Approximate values: calculated results with some random noise added.

For the work of separation for Fm-3m YSb(100) on P63/mmc V2AlC(10-10), the approximate r2SCAN+rVV10 value is 1.06 J/m2.
For Pnnm CrB4(001) on Pnma YScO3(110) (remark: this method failed a lab check: work of separation), we find the approximate r2SCAN+rVV10 work of separation to be 2.3 J/m2.
Next is cubic ZrMo₂(111) deposited on hexagonal MoS₂(0001) (remark: this method failed a lab check: work of separation), where approximate r2SCAN+rVV10 puts the work of separation at about 2.94 J/m2.
The short answer is that the approximate r2SCAN+rVV10 work of separation for Ag(001) in contact with wolframite-type ZnWO₄(010) (remark: this method failed a lab check: a work of adhesion's change between two substrates) is 0.77 J/m2.
As for orthorhombic Ca₂Al₂O₅(010) deposited on HfO₂(110) (Pca2₁), the work of separation with approximate r2SCAN+rVV10 comes out at 1.97 J/m2.
